These calculated values have been blurred a little, so none is exact

## ferroelectric orthorhombic HfO2, Sc-Si pair (Sc_Hf–Si_Hf)
approximate HSE06 results
remark: the host may rearrange around Sc_Hf–Si_Hf(+1)
(0/+1) donor level below the conduction band: 5.6 eV

## corundum Al2O3, C interstitial migration, charge state +4
approximate r2SCAN results
remark: r2SCAN's barrier changed by +0.65 eV from the smaller supercell to the larger, so it may not be converged in the cell's size
migration barrier in all three dimensions: 4.05 eV